- ThSiS4 [I41/amd]: ML-r2SCAN with spin–orbit coupling valence spin splitting 0.00 meV
- cesium aluminum selenide (Cs3AlSe3) [P2_1/c]: ML-r2SCAN with spin–orbit coupling valence spin splitting 0.00 meV
- Fr3Ga(AsO4)2 [P-3m1]: ML-r2SCAN with spin–orbit coupling valence spin splitting 0.00 meV
- AcSbOSe2 [P4/nmm]: ML-r2SCAN with spin–orbit coupling valence spin splitting 0.00 meV
- Cs2Ce(AsO4)2 [P21/c]: ML-r2SCAN with spin–orbit coupling valence spin splitting 0.00 meV
- potassium manganese selenide (KMn7Se4) [P1]: ML-r2SCAN with spin–orbit coupling valence spin splitting 3.05 meV
- C10H8Ta2O5 [Ima2]: ML-r2SCAN with spin–orbit coupling valence spin splitting 2.79 meV
- silver sodium zirconium chloride (AgNaZrCl6) [P-31c]: ML-r2SCAN with spin–orbit coupling valence spin splitting 0.00 meV
- rubidium magnesium rhodium sulfide (RbMgRhS3) [Cmcm]: ML-r2SCAN with spin–orbit coupling valence spin splitting 0.00 meV
- rubidium lanthanum terbium sulfide (Rb3La2TbS6) [C2/m]: ML-r2SCAN with spin–orbit coupling valence spin splitting 0.00 meV
- C2H8FN4O4P [Cc]: ML-r2SCAN with spin–orbit coupling valence spin splitting 0.02 meV
- Ga15H15Cl2Cu2N3O3 [P-1]: ML-r2SCAN with spin–orbit coupling valence spin splitting 0.00 meV
- Ca2Mg(BO3)2 [R-3]: ML-r2SCAN with spin–orbit coupling valence spin splitting 0.00 meV
- Ga4N2S3 [C2/m]: ML-r2SCAN with spin–orbit coupling valence spin splitting 0.00 meV
- strontium magnesium titanium selenide (Sr2MgTiSe5) [Cmc2_1]: ML-r2SCAN with spin–orbit coupling valence spin splitting 0.36 meV
- CsScV2SeS4O2 [P-1]: ML-r2SCAN with spin–orbit coupling valence spin splitting 0.00 meV
- Na4Mg3Nb3O12Br [P-43n]: ML-r2SCAN with spin–orbit coupling valence spin splitting 0.00 meV
- SrTa2N4 [Cmcm]: ML-r2SCAN with spin–orbit coupling valence spin splitting 0.00 meV
- Ba5As2O2 [Ima2]: ML-r2SCAN with spin–orbit coupling valence spin splitting 6.09 meV
- hafnium tin nitride (Hf11SnN16) [P-4]: ML-r2SCAN with spin–orbit coupling valence spin splitting 0.27 meV
- CaMgPt2O6 [R3]: ML-r2SCAN with spin–orbit coupling valence spin splitting 83.21 meV
- sodium calcium uranium sulfide (Na2Ca2US6) [C2/m]: ML-r2SCAN with spin–orbit coupling valence spin splitting 0.00 meV
- SrZnGeSe4 [Ama2]: ML-r2SCAN with spin–orbit coupling valence spin splitting 0.00 meV
- yttrium tin nitride (Y3Sn6N11) [P4bm]: ML-r2SCAN with spin–orbit coupling valence spin splitting 0.03 meV